Task: estimate the ML-HSE06 result for Sr4MgAu2O8 (I4/mmm).
Answer: birefringence 0.222

Task: estimate the ML-r2SCAN and r2SCAN+rVV10 result for monoclinic Zn2Mg2TeSe3 (C2).
Answer: birefringence 0.018

Task: estimate the ML-HSE06 result for CaHfGeO5 (C2/c).
Answer: birefringence 0.059

Task: estimate the ML-r2SCANh, of the electrons alone, at long wavelengths result for monoclinic V3Lu4K3S21 (P21/c).
Answer: birefringence 0.311

Q: What does ML-r2SCAN, of the electrons alone, at long wavelengths give for triclinic MoNb4Ti2Al4Li4O25 (P1)?
A: The birefringence is 0.107.

Task: estimate the ML-HSE06, of the electrons alone, at long wavelengths result for triclinic CTAS (P-1).
Answer: birefringence 0.042

Q: What does ML-HSE06 give for orthorhombic V3MgLaO7 (Cmme)?
A: The birefringence is 0.147.

Task: estimate the ML-r2SCAN result for hexagonal RbBa4As3O12 (P63).
Answer: birefringence 0.008

Q: What does ML-r2SCAN give for monoclinic Sr3Sb2O8 (C2/c)?
A: The birefringence is 0.052.

Q: What does ML-HSE06 give for BaMg2P2O8 (I41/acd)?
A: The birefringence is 0.006.

Q: What does ML-HSE06 give for orthorhombic NiYCaF7 (Pca21)?
A: The birefringence is 0.022.

Q: What does ML-r2SCAN, of the electrons alone, at long wavelengths give for monoclinic Sc3Ge2InSe8 (Cm)?
A: The birefringence is 0.327.

Task: estimate the ML-r2SCAN and HSE06 result for orthorhombic MoMn5Sr12O24 (Pmc21).
Answer: birefringence 0.121

Task: estimate the ML-r2SCANh, of the electrons alone, at long wavelengths result for MgTa2Ti3Ag2S16 (P21).
Answer: birefringence 0.534

Q: What does ML-r2SCAN give for triclinic Ca3PAu2F9 (P-1)?
A: The birefringence is 0.487.

Q: What does ML-r2SCAN and r2SCAN+rVV10 give for monoclinic AlInCu2Te4 (P21)?
A: The birefringence is 0.032.

Q: What does ML-r2SCAN+U and HSE06 give for triclinic OsCa2TeO6 (P-1)?
A: The birefringence is 0.216.

Q: What does ML-r2SCAN give for orthorhombic Ca3GeO (Imma)?
A: The birefringence is 0.018.

Q: What does ML-r2SCAN give for EuHoSO6 (P21/m)?
A: The birefringence is 0.064.

Task: estimate the ML-HSE06 result for Rb2BaCr2O8 (R-3m).
Answer: birefringence 0.018

Task: estimate the ML-r2SCAN, of the electrons alone, at long wavelengths result for monoclinic Zr2ThSiO8 (Cm).
Answer: birefringence 0.070

Task: estimate the ML-r2SCAN result for triclinic ZrRb4Se4 (P-1).
Answer: birefringence 0.033

Q: What does ML-HSE06 give for orthorhombic AlSi2C2N (Pmna)?
A: The birefringence is 0.068.

Task: estimate the ML-r2SCAN result for tetragonal RbGeF5 (P4/mmm).
Answer: birefringence 0.012

Task: estimate the ML-r2SCAN, of the electrons alone, at long wavelengths result for monoclinic Hf7TiC16N32 (C2).
Answer: birefringence 0.496

Task: estimate the ML-r2SCAN result for Y3Hf5ON9 (Pbcm).
Answer: birefringence 0.093

Task: estimate the ML-r2SCAN result for monoclinic Zn6Sr3Si4TeO20 (C2/m).
Answer: birefringence 0.031

Task: estimate the ML-HSE06 result for triclinic SrBa3As2O9 (P-1).
Answer: birefringence 0.022

Q: What does ML-HSE06 give for ThNbO3 (Pnma)?
A: The birefringence is 0.200.

Q: What does ML-r2SCAN give for B25C6N25 (Imm2)?
A: The birefringence is 0.229.

Task: estimate the ML-HSE06 result for orthorhombic In3PO7 (C2221).
Answer: birefringence 0.023

Q: What does ML-r2SCAN and HSE06 give for AlVBO4 (Ama2)?
A: The birefringence is 0.055.